Estimates from a network trained on simulations for possibly hypothetical materials (not simulated directly).

When Mg0.25Zn0.75O/Al0.5Ga0.5N on ZnO(10−10) is calculated with ML-HSE06+SOC (remark: this method failed a lab check), the band offset VBM(Mg0.25Zn0.75O) − VBM(Al0.5Ga0.5N) is 0.07 eV.

When a F_Te center in monoclinic Zn3TeS2 [#9] is calculated with ML-HSE (remark: further charges may be stable), the (0/-1) level relative to the valence band maximum is 1.88 eV.

When Cmcm ScGe(010) on Fdd2 Ag2O3(010) is calculated with ML-r²SCAN+rVV10 with HSE06 band edges (remark: this method failed a lab check), the barrier height ΦBn is 0.26 eV.

We ran ML-r²SCAN+rVV10 on Bi2Te3 monolayer/Ru(11-20) and found that its unrelaxed interfacial cleavage energy is 4.07 J/m2.

We ran ML-r²SCAN with HSE06 band edges on YGa2 on ZnO(10-10) (remark: this method failed a lab check) and found that its barrier height ΦBn is -0.37 eV.

We ran ML-r²SCAN+rVV10 on the bcc Nb(110)/perovskite GdScO3(100) interface (remark: this method failed a lab check) and found that its ideal work of separation (W_sep) is 2.07 J/m2.

When a film of W3Mn on a-Al2O3 is calculated with ML-r²SCAN (remark: a learned potential made the glass; this method failed a lab check), the metal gate effective work function is 4.06 eV.

When orthorhombic AuV12Si3 [#47] is calculated with ML-r²SCAN, the formation enthalpy is -0.39 eV/atom.

When filled skutterudite Os4CeP12 is calculated with ML-HSE, the estimated E_gap is 0.54 eV.

We ran ML-r²SCAN+rVV10 with HSE06 band edges on the Os(0001)/MgF2(100) interface and found that its barrier height ΦBn is 3.25 eV.

When Ag3Ga2Te5 [P-31m] is calculated with ML-r²SCAN, the formation enthalpy is -0.16 eV/atom.

When a dilute Ag solute in Ir [Fm-3m] is calculated with ML-r²SCAN, the impurity solution energy relative to its pure element is 1.61 eV.

When amorphous Ti-Al-Zr-O (cation ratio Ti:Al:Zr = 82:15:3) is calculated with ML-r²SCAN+rVV10 (remark: a learned potential made the glass), the modulus of elasticity in tension is 130 GPa.

We ran ML-r²SCAN on tetragonal PaIn2Zr [#139] and found that its estimated E_gap is 0.00 eV.

When the Re(0001)/BaO(001) interface is calculated with ML-r²SCAN+rVV10 with HSE06 band edges, the barrier height ΦBn is 0.95 eV.

When a dilute Ba solute in Mn [P4132] is calculated with ML-r²SCAN, the impurity solution energy relative to its pure element is 4.07 eV.